Surrogate-model predictions

- SiC in P63mc, vacancy-assisted Ta on Si sites (with V_Si) [+2], 4H: estimated r2SCAN rate-limiting migration barrier 5.14 eV